{"compound": "VN (100)/single-layer SnO", "method": "ML-r2SCAN+rVV10 with HSE06 band edges", "remark": "this method failed a lab check", "φ_Bn [eV]": 1.4}
{"compound": "monolayer WSSe (S side down) on PtTe", "method": "ML-r2SCAN+rVV10 with HSE06 band edges", "remark": "this method failed a lab check", "φ_Bn [eV]": 0.8}
{"compound": "Cr (110)/single-layer HfSe2", "method": "ML-r2SCAN+rVV10 with HSE06 band edges", "remark": "this method failed a lab check", "φ_Bn [eV]": 0.3}
{"compound": "TiSe2/single-layer ZrS3", "method": "ML-r2SCAN+rVV10 with HSE06 band edges", "remark": "this method failed a lab check", "φ_Bn [eV]": 0.8}
{"compound": "Al (110)/single-layer MoTe2", "method": "ML-r2SCAN+rVV10 with HSE06 band edges", "remark": "this method failed a lab check", "φ_Bn [eV]": 0.4}
{"compound": "Ru (11-20)/single-layer BiOCl", "method": "ML-r2SCAN+rVV10 with HSE06 band edges", "remark": "this method failed a lab check", "φ_Bn [eV]": -0.3}
{"compound": "monolayer GaS on Zn(0001)", "method": "ML-r2SCAN+rVV10 with HSE06 band edges", "remark": "this method failed a lab check", "φ_Bn [eV]": 0.6}
{"compound": "TiC (100)/single-layer PbI2", "method": "ML-r2SCAN+rVV10 with HSE06 band edges", "remark": "this method failed a lab check", "φ_Bn [eV]": 0.3}
{"compound": "monolayer GaTe on Ru(10-11)", "method": "ML-r2SCAN+rVV10 with HSE06 band edges", "remark": "this method failed a lab check", "φ_Bn [eV]": 0.8}
{"compound": "Mo (110)/single-layer α-In2Se3 (octahedral In down)", "method": "ML-r2SCAN+rVV10 with HSE06 band edges", "remark": "this method failed a lab check", "φ_Bn [eV]": 0.2}
{"compound": "monolayer BiOBr on Au(110)", "method": "ML-r2SCAN+rVV10 with HSE06 band edges", "remark": "this method failed a lab check", "φ_Bn [eV]": -0.3}
{"compound": "Zr (0001)/single-layer GaSe", "method": "ML-r2SCAN+rVV10 with HSE06 band edges", "remark": "this method failed a lab check", "φ_Bn [eV]": 1.6}
{"compound": "RuO2 (110)/single-layer ZrS2", "method": "ML-r2SCAN+rVV10 with HSE06 band edges", "remark": "this method failed a lab check", "φ_Bn [eV]": 0.6}
{"compound": "1T-TaSe2/single-layer α-In2Se3 (tetrahedral In down)", "method": "ML-r2SCAN+rVV10 with HSE06 band edges", "remark": "this method failed a lab check", "φ_Bn [eV]": 0.9}
{"compound": "Re (10-10)/single-layer α-In2Se3 (tetrahedral In down)", "method": "ML-r2SCAN+rVV10 with HSE06 band edges", "remark": "this method failed a lab check", "φ_Bn [eV]": 0.3}
{"compound": "TiC (100)/single-layer PtSe2", "method": "ML-r2SCAN+rVV10 with HSE06 band edges", "remark": "this method failed a lab check", "φ_Bn [eV]": 0.7}
{"compound": "monolayer HfSe2 on Pt(100)", "method": "ML-r2SCAN+rVV10 with HSE06 band edges", "remark": "this method failed a lab check", "φ_Bn [eV]": 0.5}
{"compound": "Ta (110)/single-layer HfS2", "method": "ML-r2SCAN+rVV10 with HSE06 band edges", "remark": "this method failed a lab check", "φ_Bn [eV]": 0.5}
{"compound": "NbN (100)/single-layer h-BN", "method": "ML-r2SCAN+rVV10 with HSE06 band edges", "remark": "this method failed a lab check", "φ_Bn [eV]": 1.3}
{"compound": "monolayer GeS on HfTe2", "method": "ML-r2SCAN+rVV10 with HSE06 band edges", "remark": "this method failed a lab check", "φ_Bn [eV]": 1.7}
{"compound": "CoSi2 (111)/single-layer HfSe2", "method": "ML-r2SCAN+rVV10 with HSE06 band edges", "remark": "this method failed a lab check", "φ_Bn [eV]": 0.3}
{"compound": "Nb (110)/single-layer antimonene", "method": "ML-r2SCAN+rVV10 with HSE06 band edges", "remark": "this method failed a lab check", "φ_Bn [eV]": 0.8}
{"compound": "Bi (01-12)/single-layer ZrSe2", "method": "ML-r2SCAN+rVV10 with HSE06 band edges", "remark": "this method failed a lab check", "φ_Bn [eV]": 0.2}
{"compound": "Sc (10-10)/single-layer α-In2Se3 (tetrahedral In down)", "method": "ML-r2SCAN+rVV10 with HSE06 band edges", "remark": "this method failed a lab check", "φ_Bn [eV]": 0.4}
{"compound": "Ru (11-20)/single-layer GeSe", "method": "ML-r2SCAN+rVV10 with HSE06 band edges", "remark": "this method failed a lab check", "φ_Bn [eV]": 0.9}
{"compound": "TaS2/single-layer BiOBr", "method": "ML-r2SCAN+rVV10 with HSE06 band edges", "remark": "this method failed a lab check", "φ_Bn [eV]": 1.2}
{"compound": "monolayer MoS2 on Rh(111)", "method": "ML-r2SCAN+rVV10 with HSE06 band edges", "remark": "this method failed a lab check", "φ_Bn [eV]": 0.9}
{"compound": "Mo (111)/single-layer PdSe2", "method": "ML-r2SCAN+rVV10 with HSE06 band edges", "remark": "this method failed a lab check", "φ_Bn [eV]": 1.3}
{"compound": "Pd (100)/single-layer α-In2Se3 (octahedral In down)", "method": "ML-r2SCAN+rVV10 with HSE06 band edges", "remark": "this method failed a lab check", "φ_Bn [eV]": -0.2}
{"compound": "monolayer h-BN on V(110)", "method": "ML-r2SCAN+rVV10 with HSE06 band edges", "remark": "this method failed a lab check", "φ_Bn [eV]": 1.9}
{"compound": "monolayer BiOBr on Bi(01-12)", "method": "ML-r2SCAN+rVV10 with HSE06 band edges", "remark": "this method failed a lab check", "φ_Bn [eV]": -0.3}
{"compound": "TiN (100)/single-layer GeS", "method": "ML-r2SCAN+rVV10 with HSE06 band edges", "remark": "this method failed a lab check", "φ_Bn [eV]": 0.3}